{"compound": "Na2MoSO3", "space_group": "P4/mmm", "method": "ML-HSE06", "estimated band gap [eV]": 2.5}
{"compound": "LiGaSeS", "space_group": "Cc", "method": "ML-GW (G₀W₀@HSE06)", "estimated band gap [eV]": 4.5}
{"compound": "calcium magnesium oxide Ca₃MgO", "space_group": "Pm-3m", "method": "ML-HSE06", "estimated band gap [eV]": 0.0}
{"compound": "BaTi₂TeMo₂O₁₄", "space_group": "C2/m", "method": "ML-HSE06", "estimated band gap [eV]": 3.8}
{"compound": "RbPrMgCd₂S₅", "space_group": "P3m1", "method": "ML-HSE06", "remark": "4f levels left out", "estimated band gap [eV]": 2.7}
{"compound": "Hf3Sn2Te5O5", "space_group": "P1", "method": "ML-HSE06", "estimated band gap [eV]": 0.5}
{"compound": "strontium tin selenide Sr₃SnSe₄", "space_group": "Pmmm", "method": "ML-HSE06", "estimated band gap [eV]": 1.8}
{"compound": "Sr₄AsS₂Cl", "space_group": "I4/mmm", "method": "ML-HSE06", "estimated band gap [eV]": 1.9}
{"compound": "CaMg2Zn6Cd3S12", "space_group": "P-1", "method": "ML-HSE06", "estimated band gap [eV]": 3.2}
{"compound": "C₁₄H₁₂La₂O₄", "space_group": "P-1", "method": "ML-HSE06", "estimated band gap [eV]": 4.3}
{"compound": "IrGa15Si8Se8", "space_group": "C2", "method": "ML-HSE06", "estimated band gap [eV]": 0.6}
{"compound": "Ca₄SeS₃", "space_group": "P4/mmm", "method": "ML-GW (G₀W₀@r2SCAN)", "estimated band gap [eV]": 4.2}
{"compound": "Tl2ScBr5", "space_group": "Pnma", "method": "ML-HSE06", "estimated band gap [eV]": 3.6}
{"compound": "LaEr3Si4O14", "space_group": "C2", "method": "ML-HSE06", "remark": "4f levels left out", "estimated band gap [eV]": 6.7}
{"compound": "GeBPO5", "space_group": "P21", "method": "ML-HSE06", "estimated band gap [eV]": 5.5}
{"compound": "Ti₇Ni₈GeO₂₄", "space_group": "R-3", "method": "ML-PBE0", "estimated band gap [eV]": 4.9}
{"compound": "copper(II) hexafluorosilicate", "space_group": "P-1", "method": "ML-GW (G₀W₀@r2SCAN)", "estimated band gap [eV]": 5.4}
{"compound": "barium calcium tungstate", "space_group": "I4/m", "method": "ML-HSE06", "estimated band gap [eV]": 4.4}
{"compound": "radium tin sulfide RaSnS₂", "space_group": "R-3", "method": "ML-HSE06", "estimated band gap [eV]": 2.3}
{"compound": "BaPb7Sn12O32", "space_group": "Cm", "method": "ML-HSE06+D3", "estimated band gap [eV]": 2.8}
{"compound": "cesium cobalt zinc oxide Cs₃CoZn₃O₈", "space_group": "P1", "method": "ML-HSE06", "estimated band gap [eV]": 2.3}
{"compound": "Li2BaS2", "space_group": "P-3m1", "method": "ML-HSE06 with spin-orbit coupling", "estimated band gap [eV]": 3.6}
{"compound": "cesium sodium zinc bromide CsNaZnBr₄", "space_group": "P2₁/m", "method": "ML-HSE06", "estimated band gap [eV]": 4.9}
{"compound": "magnesium cadmium aluminum telluride Mg₅Cd₃AlTe₉", "space_group": "P1", "method": "ML-HSEsol", "estimated band gap [eV]": 1.1}
{"compound": "YErSi₂O₇", "space_group": "P3", "method": "ML-HSE06", "remark": "4f levels left out", "estimated band gap [eV]": 6.5}
{"compound": "Zn₂Ni₂AsP₃O₁₄", "space_group": "P4/nmm", "method": "ML-HSE06", "estimated band gap [eV]": 4.5}
{"compound": "rubidium copper zirconium telluride RbCuZrTe₃", "space_group": "P-3", "method": "ML-HSE06", "estimated band gap [eV]": 0.5}
{"compound": "Ca₄Ga₆O₁₂S", "space_group": "I-43m", "method": "ML-GW (G₀W₀@r2SCAN)", "estimated band gap [eV]": 5.4}
{"compound": "MgTi₄(AsO₄)₆", "space_group": "R-3", "method": "ML-HSE06", "estimated band gap [eV]": 4.9}
{"compound": "nickel vanadium sulfide Ni₇VS₁₆", "space_group": "R-3", "method": "ML-DD-r2SCANH with spin-orbit coupling", "estimated band gap [eV]": 0.7}
{"compound": "sodium uranium cerium nitride Na₂UCeN₄", "space_group": "P-3m1", "method": "ML-HSE06", "estimated band gap [eV]": 2.5}
{"compound": "Li₄SiSe₄", "space_group": "C222", "method": "ML-HSE06", "estimated band gap [eV]": 3.3}